Machine-learning estimates, not calculations

Compound & Symmetry & Case & Functional & Remark & Result \\
\hline
wurtzite GaN & P6$_3$mc & Cl–B complex (Cl$_\text{N}$–B$_\text{Ga}$) & estimated HSE06 & - & binding energy (positive if they attract) (between neutral defects) 1.26 eV \\
diamond cubic Si & - & vanadium in an interstitial position paired with Mn in an interstitial position & ML-predicted HSE06 & - & binding energy (positive if they attract) (Mn_i(0) + vanadium_i(+1) → Mn_i–vanadium_i(+1)) 1.11 eV \\
GeO$_2$ & P4$_2$/mnm & Br$_\text{i}$ diffusion, rutile, -1 charge state & surrogate r²SCAN & - & migration barrier 0.4 eV \\
HfO$_2$ (hafnium oxide) & Pca2$_1$ & vacancy–Re complex (V$_\text{O}$–Re$_\text{Hf}$) & surrogate HSE06 & - & binding energy (positive if they attract) (Re_Hf(+1) + v_O(0) → Re_Hf–v_O(+1)) 0.89 eV \\
rutile SnO2 & P42/mnm & Cd on Sn's site next to Cl on O's site & ML-predicted HSE06 & - & binding energy (positive if they attract) (Cd_Sn(+1) + Cl_O(+2) → Cd_Sn–Cl_O(+3)) 1.46 eV \\
4H-SiC & P6$_3$mc & Mn–Au complex (Mn$_\text{i}$–Au$_\text{C}$) & ML-HSE06 & shallow levels aren't counted & transition level above valence band (+1/0) 1.24 eV \\
tetragonal TiSrO$_3$ & I4/mcm & Te–Sr complex (Te$_\text{O}$–Sr$_\text{Ti}$) & surrogate HSE06 & - & binding energy (positive if they attract) (Fermi level at the host's own trapped hole's level) 0.19 eV \\
sinoite (Si$_2$N$_2$O) & - & P–C complex (P$_\text{Si}$–C$_\text{Si}$) & ML-estimated HSE06 & - & binding energy (positive if they attract) (Fermi level at mid-gap) 0.35 eV \\
wurtzite AlN & P63mc & Ag on Al's site next to interstitial Mn & surrogate HSE06 & shallow levels aren't counted & transition level above valence band (0/-1) 3.13 eV \\
cubic Sc2O3 & Ia-3 & Cl on O's site next to Ti on Sc's site & surrogate HSE06 & shallow levels aren't counted & transition level above valence band (+2/+1) 3.57 eV \\
zinc-blende ZnS & F-43m & Cu on Zn's site next to Li on Zn's site & ML-HSE06 & - & binding energy (positive if they attract) (between neutral defects) 0.63 eV \\
β-Si3N4 & P63/m & Ga on N's site next to a vacancy of Si & ML-HSE06 & - & binding energy (positive if they attract) (Ga_N(+2) + v_Si(0) → Ga_N–v_Si(+2)) 7.61 eV \\
Ga2O3 & C2/m & Mo migration by the interstitial mechanism, β-phase, charge +3 & estimated HSE06 & - & migration barrier 1.51 eV \\
InGaZnO$_4$ (indium gallium zinc oxide) & P2/m & Mn–Sc complex (Mn$_\text{i}$–Sc$_\text{Zn}$), ordered arrangement of the alloy atoms & ML-predicted HSE06 & - & binding energy (positive if they attract) (Sc_Zn(+1) + Mn_i(0) → Sc_Zn–Mn_i(+1)) 0.16 eV \\
ZB GaAs & - & vanadium in an interstitial position paired with a Si-on-As substitution & ML-predicted HSE06 & - & binding energy (positive if they attract) (Fermi level at mid-gap) 0.66 eV \\
zircon (ZrSiO$_4$) & - & H–Sb complex (H$_\text{i}$–Sb$_\text{Si}$) & ML-estimated HSE06 & - & binding energy (positive if they attract) (Sb_Si(+1) + H_i(+1) → Sb_Si–H_i(+2)) -0.31 eV \\
cubic In$_2$O$_3$ & - & Mo–Cd complex (Mo$_\text{In}$–Cd$_\text{In}$) & estimated HSE06 & - & binding energy (positive if they attract) (Cd_In(-1) + Mo_In(+3) → Cd_In–Mo_In(+2)) 1.36 eV \\
baddeleyite (ZrO$_2$) & - & Co–Se complex (Co$_\text{i}$–Se$_\text{O}$) & estimated HSE06 & - & binding energy (positive if they attract) (between neutral defects) 0.35 eV \\
zinc-blende Si$_{0.5}$Ge$_{0.5}$ & F$\bar{4}$3m & H–Sb complex (H$_\text{i}$–Sb$_\text{Si}$), ordered arrangement of the alloy atoms & surrogate HSE06 & - & binding energy (positive if they attract) (between neutral defects) 1.46 eV \\
zinc-blende GaP & F-43m & Nb on Ga's site next to interstitial Cl & ML-predicted HSE06 & shallow levels aren't counted & transition level above valence band (+3/+2) 0.12 eV \\
TiO$_2$ (titanium oxide) & P4$_2$/mnm & migration of the Sb$_\text{Ti}$–V$_\text{Ti}$ pair, rutile, -3 charge state & surrogate r²SCAN & - & migration barrier 2.22 eV \\
HfSiO$_4$ & I4$_1$/amd & K–Ti complex (K$_\text{i}$–Ti$_\text{Si}$) & estimated HSE06 & shallow levels aren't counted & transition level below conduction band (+2/+1) 7.17 eV \\
2H-MoS$_2$ & P6$_3$/mmc & O–I complex (O$_\text{S}$–I$_\text{S}$) & ML-predicted HSE06 & - & binding energy (positive if they attract) (I_S(+1) + O_S(0) → I_S–O_S(+1)) 0.15 eV \\
NiSi$_2$ (nickel silicide) & Fm$\bar{3}$m & migration of the Al$_\text{Si}$–V$_\text{Si}$ pair, fluorite-type & estimated r²SCAN & - & migration barrier 1.79 eV \\